formula  space group  case  functional  remark  result
Cd2As2Te  P2221  -  ML-DD-RSH-CAM with spin-orbit coupling  -  estimated energy band gap 1.21 eV
Gd₂Mg₂O₅(512) surface  Cmcm  -  ML-RPBE  -  adsorption energy of CO calculated with the RPBE functional -0.45 eV
Pt2Si on AlGaN2(10-10)  -  -  ML-r2SCAN with HSE06 band edges  this method failed a lab check  Schottky barrier Φn 1.60 eV
amorphous Mo62Ti28N10  -  -  ML-r²SCAN  a learned potential made the glass  mass density 8.15 g/cm3
RbKCaCl4  I4mm  -  an ML model of an optimally tuned hybrid with spin-orbit coupling  -  estimated energy band gap 8.55 eV
Mo₁₁Ta₅(111) surface  P4/mmm  -  ML-r²SCAN  -  work function 4.24 eV
amorphous Y0.6Sc0.4O1.8 on 4H-SiC  -  -  ML-r2SCAN with hybrid band edges  a learned potential made the glass; this method failed a lab check  conduction band step from 4H-SiC to Y₀.₆Sc₀.₄O₁.₈ 0.38 eV
Al₃La electrode on Al₂O₃  -  -  ML-r²SCAN  a learned potential made the glass  unrelaxed work of separation 1.75 J/m²
Ge₃Li₆S₁₄  P3  neutral vacancy on the S sublattice (V(S)), S-rich limit  ML-r2SCAN+rVV10  -  formation energy 0.26 eV
largely disordered Pt₃Y electrode on HfO₂  -  -  ML-r²SCAN  a learned potential made the glass; this method failed a lab check  gate electrode EWF 4.38 eV
Al₇BBe₄O₁₆  P1  -  ML-r²SCAN  -  ΔEf -3.13 eV per atom
InTi electrode on HfO₂  -  -  ML-r²SCAN  a learned potential made the glass  unrelaxed work of separation 1.80 J/m²
amorphous indium boron tin oxide (In0.41B0.3Sn0.29O1.645)  -  -  ML-r2SCAN+rVV10  a learned potential made the glass  elastic modulus (E) 102 GPa
amorphous Al53Si32P10B5 oxide  -  -  ML-r2SCAN with HSE06's shift  a learned potential made the glass; this method failed a lab check  estimated optical gap E_opt from Tauc extrapolation 6.48 eV
HgP₂  P4₂/m  -  ML-r²SCAN  -  average lattice thermal conductivity κL at 300 K without isotope scattering (Boltzmann transport equation, r2SCAN) 1.44 W/(m K)
a-Ge₂₀P₅Te₃₃S₄₂  -  -  ML-r2SCAN with HSE06's shift  a learned potential made the glass; this method failed a lab check  estimated optical gap E_opt from Tauc extrapolation 1.03 eV